Machine-learning estimates, not calculations

| Crystal | Functional | Remark | Work of separation [J/m²] |
|---|---|---|---|
| Td-WTe2 (001) deposited on cubic AlSb (110) | ML-estimated r²SCAN+rVV10 | this method failed a lab check: work of separation | 0.2 |
| cubic AgBr (100) deposited on trigonal SrMg2Sb2 (0001) | ML-estimated r²SCAN+rVV10 | - | 0.91 |
| cubic SrPd2 (111) deposited on trigonal HfS2 (0001) | ML-estimated r²SCAN+rVV10 | this method failed a lab check: work of separation | 1.31 |
| Pm-3m BaMoO3(100) on Pmmn CuTe(001) | ML-estimated r²SCAN+rVV10 | - | 1.04 |
| cubic Ca (111) deposited on cubic V3Sb (100) | ML-estimated r²SCAN+rVV10 | - | 1.93 |
| B2 ErMg (100) deposited on cubic LaRh2 (100) | ML-estimated r²SCAN+rVV10 | - | 3.36 |
| Ni(111) on CoSi(001) (FeSi structure) | ML-estimated r²SCAN+rVV10 | this method has passed no lab check, and failed one on pairs that react | 3.96 |
| Ta (110)/LiAlO2 (100) (γ-LiAlO2 type) | ML-estimated r²SCAN+rVV10 | this method failed a lab check: a work of adhesion's change between two substrates | 1.21 |